Within ML-r2SCAN, HfVN in Pmma is found to have a predicted bandgap of 0.0 eV.